1. Ba3Hf4Au2 (R-3): ML-r2SCAN meta-GGA interband ε2 at 0.75 eV 33.3
2. YGa4Si3 (I41/amd): ML-r2SCAN meta-GGA interband ε2 at 0.75 eV 76
3. Sr2LaSbN (P4/mmm): ML-r2SCAN meta-GGA interband ε2 at 0.75 eV 9.8
4. BaSr2Ag2Ge2 (R-3m): ML-r2SCAN meta-GGA interband ε2 at 0.75 eV 4.20